Output of a DFT surrogate for known or invented materials (not calculations)

MgWCu2 (space group P4/mmm) by ML-r2SCAN -> interband contribution to ε_2 at 5 eV 9
La4In3Cu3Ir6Pd4 (space group P4) by ML-r2SCAN -> R at λ = 550 nm 56 %
monoclinic Ca2TiZrAs4 (space group P2/m) by ML-r2SCAN -> ρλ along the worst axis 75 ×10⁻¹⁶ Ω m²
monoclinic Cr2HfO4 (space group C2/m) by ML-r2SCAN -> d(log moment)/d(log volume) 0.3
In5Si12Sn2C5 (space group P4/mnc) by ML-r2SCAN -> average elastic wave velocity v_m 3.8 km s⁻¹
Al3Zn (space group Imma) by ML-r2SCAN -> ε_2 at 633 nm 34
Bi4As2O11 (space group P-1) by ML-r2SCAN -> energy separation between the two highest valence bands 0.02 eV
tetragonal CaV3O4Cl3 (space group I4mm) by ML-r2SCAN+rVV10 -> m_e* (∥ ab) 4 m_0
tetragonal MgGa5Sn4 (space group P4/mmm) by ML-r2SCAN -> DOS at E_F with SOC 0.44 per eV per atom
amorphous Y15.4Zr11.8Sn8.6O64.1 by ML-r2SCAN with HSE06's shift (remark: a learned potential made the glass; this method failed a lab check) -> n(633 nm) 2.05
tetragonal LaPt3Si (space group P4mm) by ML-r2SCAN -> density of states at the Fermi level 0.56 per eV per atom
orthorhombic ZnPt2Cu (space group Amm2) by ML-r2SCAN -> interband contribution to ε_2 at 1 eV 24